Surrogate-model predictions for known or invented materials

compound  space group  functional  hole mass [m_e]
LaY(BF4)6  P2_1, no. 4  ML-r2SCAN  41
C18H34Br4O6  P-1, no. 2  ML-r²SCAN+rVV10  10